Output of a DFT surrogate for materials that may not exist:

Within ML-HSE06, an Al substitutional on Sn (Al(Sn)) in Ag2CdSnSeS3 in Cm (remark: further charges may be stable) is found to have a transition level above valence band (0/-1) of 0.06 eV.

Within ML-r²SCAN+rVV10, amorphous Sn79Lu21 oxide (remark: a learned potential made the glass) is found to have a formation energy of -2.12 eV/atom.

The (010) surface of Mg3Al6GeSi2N12 in Pc was studied in ML-r2SCAN, where its ionization energy equals 5.05 eV.

Within ML-r2SCAN, crystalline Re3Zn/a-SiO2 (remark: a learned potential made the glass) is found to have a unrelaxed work of separation of 0.86 J/m².

Within ML-r²SCAN with HSE06 band edges, a Sb substitutional on Ge (Sb(Ge)) in barium orthogermanate in P2_1/c (remark: further charges may be stable) is found to have a transition level above valence band (0/-1) of 3.57 eV.

Within ML-r²SCAN+rVV10, tetragonal AgGaTe2(103) on a monoclinic SrGeO3(10-1) substrate (remark: this method failed a lab check) is found to have a work of separation of 0.64 J/m².

InSeS2I in I4_1md was studied in ML-r²SCAN+rVV10 (remark: without LO-TO splitting), where its top optical phonon equals 400 cm-1.

Within ML-r2SCAN, a-Zr63Ge37 (remark: a learned potential made the glass) is found to have a density of 6.54 g/cm³.